{"compound": "a-Al–Mg–La–Si–O (15.4 at.% Al, 13.7 at.% Mg, 6.7 at.% La, 5.8 at.% Si and 58.4 at.% O)", "method": "ML-DFT-HSE06", "remark": "a learned potential made the glass", "predicted energy gap including band tails [eV]": 5.2}
{"compound": "amorphous Si49Al43Sc8 oxide", "method": "ML-DFT-HSE06", "remark": "a learned potential made the glass", "predicted energy gap including band tails [eV]": 5.6}
{"compound": "a-Si–Ta–Sc–O–N (30.4 at.% Si, 2.4 at.% Ta, 1.4 at.% Sc, 59.9 at.% O and 5.9 at.% N)", "method": "ML-DFT-r2SCAN", "remark": "a learned potential made the glass", "predicted energy gap including band tails [eV]": 3.4}
{"compound": "amorphous Si8Ga4Se88", "method": "ML-DFT-HSE06", "remark": "a learned potential made the glass", "predicted band gap excluding tail states [eV]": 2.2}